Q: What does ML-r2SCAN meta-GGA give for Sn6Au4Sr (space group I-42m)?
A: The rigidity modulus is 17 GPa.

Q: What does an ML model of a dielectric-dependent hybrid + SOC give for the β-In0.25Ga1.75O3/β-Al1.5Ga0.5O3 heterojunction, pseudomorphic on β-AlGaO3(001) (remark: this method failed a lab check)?
A: The valence band discontinuity ΔE_v (positive if higher in β-In0.25Ga1.75O3) is 0.4 eV.